Formula; Symmetry; Case; Functional; Result
NiSb2 in contact with 3C-SiC(001); -; -; ML-r²SCAN; specific interface energy γi 1.65 J/m^2
Be2AlP5; No. 82; neutral aluminum vacancy (V_Al), Al-rich growth conditions; ML-r²SCAN; formation enthalpy 4.49 eV